Estimates, from a fitted model

For each compound: ML-estimated band gap [electron volts]; ML-estimated volume per atom [Å³]; ML-estimated high-frequency dielectric constant; ML-estimated dielectric constant; ML-estimated formation enthalpy [eV/atom]
BN0.99S0.01 = 5.95 6.95 4.2 6.3 -1.34
Ga3O2Se = 2.59 17.75 5.3 9.4 -1.56
K3Yb2FeSbS8 = 1.36 25.7 5.3 11.8 -1.39
Eu2Ba0.02Zn0.98Ge2S6O = 2.36 22.7 4.9 9.7 -1.47
Fe1.98Ga0.02TeO6 = 2.43 10.68 5.5 17.9 -1.49
Ga0.9In0.1As0.134Sb0.866 (F-43m) = 0.60 28.2 14 16.0 -0.22
InSb0.98As0.02 = 0.17 34.0 15 16.9 -0.16
LiSb5Se8 (P-42m) = 0.92 26.6 15 74 -0.37
Ga0.26In0.74As0.91Sb0.09 = 0.48 27.0 12 15.2 -0.29
TiNF (titanium nitride fluoride) = 2.06 11.14 6.5 34.8 -2.43
GaCuBr4 = 3.47 29.2 3.5 5.6 -0.92
ZnO0.89S0.11 = 2.91 12.84 3.9 8.6 -1.72
In6P10Sn = 1.19 22.6 11 18.2 -0.24
Mn3Te2MoO10 = 2.98 14.19 4.2 15.1 -1.74
Al6InSi9Sb15As4 = 1.00 26.6 13 16.3 -0.13
Cd0.09Zn0.91Te (P6_3mc) = 2.21 28.6 7.2 10.0 -0.59